Properties predicted by machine learning for possibly hypothetical materials.

When Fd-3m C(100) on P63/m Si3N4(10-10) is calculated with ML-r²SCAN+rVV10, the interface dipole potential is 0.48 eV.